Approximate values from a learned model for real and hypothetical materials:

When Co<sub>6</sub>Ca<sub>2</sub>P<sub>5</sub> (Pcca) is calculated with ML-DFT-r2SCAN, the bulk modulus is 143 GPa.